β-BeO<sub>2</sub>H<sub>2</sub>(001) contacted by monoclinic TiO(001) / ML-r²SCAN+rVV10 with HSE06 band edges (remark: this method failed a lab check) / n-type Schottky barrier height 1.66 eV
P6322 Ni3N(10-11) on Pm-3m KMgF3(100) / ML-r²SCAN+rVV10 with HSE06 band edges (remark: this method failed a lab check) / n-type Schottky barrier height 3.88 eV
trigonal MgBr<sub>2</sub>(0001) contacted by cubic FeCo(110) / ML-r²SCAN+rVV10 with HSE06 band edges (remark: this method failed a lab check) / n-type Schottky barrier height 1.70 eV
monoclinic Lu<sub>2</sub>WO<sub>6</sub>(001) contacted by hexagonal Ru<sub>7</sub>B<sub>3</sub>(0001) / ML-r²SCAN+rVV10 with HSE06 band edges (remark: this method failed a lab check) / n-type Schottky barrier height 1.20 eV
P4/mmm MnPd(101) on Fm-3m NaBr(100) / ML-r²SCAN+rVV10 with HSE06 band edges (remark: this method failed a lab check) / n-type Schottky barrier height 1.86 eV
I41/amd MoB(001) on Pa-3 FeS2(100) / ML-r²SCAN+rVV10 with HSE06 band edges (remark: this method failed a lab check) / n-type Schottky barrier height 0.37 eV
monoclinic Ga<sub>2</sub>O<sub>3</sub>(100) contacted by CrB-type NiB(010) / ML-r²SCAN+rVV10 with HSE06 band edges (remark: this method failed a lab check) / n-type Schottky barrier height 0.64 eV
cubic CoAl<sub>2</sub>O<sub>4</sub>(100) contacted by tetragonal Sr<sub>2</sub>Nb<sub>5</sub>O<sub>9</sub>(001) / ML-r²SCAN+rVV10 with HSE06 band edges (remark: this method failed a lab check) / n-type Schottky barrier height 2.39 eV
I4/mmm VNi3(101) on Cmc21 Sr2Nb2O7(010) / ML-r²SCAN+rVV10 with HSE06 band edges (remark: this method failed a lab check) / n-type Schottky barrier height -0.05 eV
cubic Bi<sub>2</sub>Sn<sub>2</sub>O<sub>7</sub>(110) contacted by hexagonal Ru(0001) / ML-r²SCAN+rVV10 with HSE06 band edges (remark: this method failed a lab check) / n-type Schottky barrier height 0.93 eV
I4/mmm In(101) on Fm-3m PbTe(100) / ML-r²SCAN+rVV10 with HSE06 band edges (remark: this method failed a lab check) / n-type Schottky barrier height -0.33 eV
Fm-3m Al(100) on P-3c1 Mg4Nb2O9(0001) / ML-r²SCAN+rVV10 with HSE06 band edges (remark: this method failed a lab check) / n-type Schottky barrier height 2.05 eV
orthorhombic MoO<sub>3</sub>(100) contacted by hexagonal NbN(10-10) / ML-r²SCAN+rVV10 with HSE06 band edges (remark: this method failed a lab check) / n-type Schottky barrier height 0.31 eV
orthorhombic BaI<sub>2</sub>(100) contacted by tetragonal ZrH<sub>2</sub>(112) / ML-r²SCAN+rVV10 with HSE06 band edges (remark: this method failed a lab check) / n-type Schottky barrier height 0.65 eV
cubic PbSe(100) contacted by fcc Ni(100) / ML-r²SCAN+rVV10 with HSE06 band edges (remark: this method failed a lab check) / n-type Schottky barrier height -0.15 eV
Pa-3 CoS2(100) on F-43m ZnSe(110) / ML-r²SCAN+rVV10 with HSE06 band edges (remark: this method failed a lab check) / n-type Schottky barrier height 1.17 eV
cubic SiGe(110) contacted by hexagonal Hf(10-11) / ML-r²SCAN+rVV10 with HSE06 band edges (remark: this method failed a lab check) / n-type Schottky barrier height 0.63 eV
P63/mmc Ti2AlN(0001) on P4/nmm PrSF(001) / ML-r²SCAN+rVV10 with HSE06 band edges (remark: this method failed a lab check; 4f levels left out) / n-type Schottky barrier height -0.33 eV
cubic BAs(110) contacted by cubic AuZn(110) / ML-r²SCAN+rVV10 with HSE06 band edges (remark: this method failed a lab check) / n-type Schottky barrier height 1.46 eV
trigonal BaMg<sub>2</sub>P<sub>2</sub>(10-11) contacted by orthorhombic RuB<sub>2</sub>(110) / ML-r²SCAN+rVV10 with HSE06 band edges (remark: this method failed a lab check) / n-type Schottky barrier height 0.46 eV
Fm-3m LaTe(100) on Fm-3m Cs2TeCl6(111) / ML-r²SCAN+rVV10 with HSE06 band edges (remark: this method failed a lab check) / n-type Schottky barrier height 0.49 eV
cubic SrF<sub>2</sub>(111) contacted by hexagonal NbB<sub>2</sub>(10-11) / ML-r²SCAN+rVV10 with HSE06 band edges (remark: this method failed a lab check) / n-type Schottky barrier height 2.96 eV
half-Heusler YNiSb(110) contacted by cubic Ir(110) / ML-r²SCAN+rVV10 with HSE06 band edges (remark: this method failed a lab check) / n-type Schottky barrier height 0.20 eV
monoclinic YTaO<sub>4</sub>(001) contacted by cubic DyH<sub>2</sub>(110) / ML-r²SCAN+rVV10 with HSE06 band edges (remark: this method failed a lab check; 4f levels left out) / n-type Schottky barrier height 0.56 eV